Surrogate-model predictions

With ML-HSE06, we obtain for the 1NN complex of a single Y atom replacing Hf with Ni at an interstitial site in baddeleyite-type HfO2 (remark: shallow levels aren't counted) a position of the +1/0 level above the VBM of 2.49 eV.